ML-r²SCAN gives a neutral Be vacancy in RbPbBe3F9 in P-6c2 (Be-rich) a formation energy of 10.92 eV.